Rough figures, taken from calculations and perturbed at random.

Approximate r2SCAN+rVV10 with HSE06 band edges puts the hole barrier from the lower sheet into the upper for WSe2 on MoSe2 (remark: this method failed a lab check: barrier for holes) at -0.57 eV.
For reference, the approximate r2SCAN+rVV10 with HSE06 band edges hole barrier from the lower sheet into the upper for a PtTeSe/Cu2WS4 van der Waals heterostructure (remark: this method failed a lab check: barrier for holes) is about -0.84 eV.
Within approximate r2SCAN+rVV10 with HSE06 band edges, the hole barrier from the lower sheet into the upper for WTeSe on WSi2N4 (remark: this method failed a lab check: barrier for holes) comes to about -0.72 eV.
The approximate r2SCAN+rVV10 with HSE06 band edges value of the hole barrier from the lower sheet into the upper for MoO3 on MoSi2N4 (remark: unreliable, as it has next to no gap; this method failed a lab check: barrier for holes) is about 1.9 eV.
